formula & symmetry & system & method & remark & result \\
\hline
rhombohedral Sn$_{6}$Co$_{4}$Cd$_{2}$ZnSb$_{2}$ & R$\bar{3}$m & - & ML-r2SCAN+rVV10 & - & bulk modulus B$_{0}$ 91 GPa \\
AuCu on CdZnTe2(110) & - & - & ML-r2SCAN with HSE06 band edges & this method failed a lab check & E$_{c}$ − E$_{F}$ at the interface 0.66 eV \\
monoclinic Bi$_{3}$Ga$_{2}$BO$_{9}$ & P2$_{1}$/c & - & ML-r²SCAN & - & r2SCAN high-frequency relative permittivity 5.10 \\
GeSe2 & P63/mmc & N on Se's site, in the growth that favours it most & ML-r2SCAN+rVV10 with HSE06 band edges & further charges may be stable & formation energy (E$_{F}$ = E$_{g}$/2) 2.87 eV \\
Pt(111) on top of MgSiN$_{2}$(100) & - & - & ML-r2SCAN+rVV10 with HSE06 band edges & - & E$_{c}$ − E$_{F}$ at the interface 3.65 eV \\
orthorhombic ZrSr$_{2}$Se$_{4}$ & Cmmm & - & ML-r2SCAN+rVV10 & - & bulk modulus B$_{0}$ 40.6 GPa \\
LaS–SiGe(100) interface & - & - & ML-r2SCAN with HSE06 band edges & this method failed a lab check & E$_{c}$ − E$_{F}$ at the interface 0.76 eV \\
orthorhombic CoTaZr$_{5}$C$_{3}$ & Cmcm & - & ML-PBEsol+SOC & - & electrical resistivity at 300 K 60 μΩ cm \\
cubic Y$_{4}$Si$_{3}$(110) slab & I$\bar{4}$3d & - & ML-r²SCAN & - & surface formation energy 1.39 J m⁻² \\
Si$_{12.7}$Ti$_{10.2}$Nb$_{8.9}$O$_{68.2}$ glass & - & - & ML-r²SCAN & a learned potential made the glass & static dielectric constant ε$_{0}$ 11.9 \\
tetragonal Bi$_{2}$Eu$_{2}$KCs & P4mm & substitutional P on the Bi site (PBi), at the defect's most favorable μ limit & ML-r2SCAN with HSE06 band edges & further charges may be stable & formation energy (E$_{F}$ = E$_{g}$/2) 0.30 eV \\
monoclinic Ag$_{8}$Nb$_{3}$TaAs$_{4}$O$_{24}$ & P2$_{1}$ & As_Ta–Ta_As double antisite, charge: 0 & ML-r²SCAN & - & E$_{f}$ (close antisite pair) 0.44 eV \\
La$_{0.5}$Y$_{0.5}$Sc$_{0.75}$Lu$_{0.25}$O$_{3}$/Ba$_{0.5}$Sr$_{0.5}$Zr$_{0.25}$Ti$_{0.75}$O$_{3}$ heterojunction on a (001) La$_{0.5}$Bi$_{0.5}$ScO$_{3}$ substrate & - & - & an ML model of a dielectric-dependent hybrid+SOC & this method failed a lab check & conduction band lineup (second layer measured from the first layer) -2.86 eV \\
monoclinic Hg$_{9}$Sn$_{2}$Ag$_{12}$Ge$_{4}$Se$_{27}$ & P2$_{1}$/c & - & ML-r2SCAN+rVV10 & - & predicted band gap 0.27 eV \\
Pm-3m SrTiO3(110) on Fm-3m SrF2(110) & - & - & ML-r2SCAN+rVV10 & this method failed a lab check & work of separation 0.88 J m⁻² \\
tetragonal Bi$_{2}$RhTi$_{4}$ & I4/mcm & - & ML-BEEF-vdW & - & predicted band gap 0.00 eV \\